Approximate values from a learned model for possibly hypothetical materials

| crystal | space group | method | bulk modulus B [GPa] |
|---|---|---|---|
| rhombohedral GeRhSr2 | R3m | ML-r²SCAN+rVV10 | 28.1 |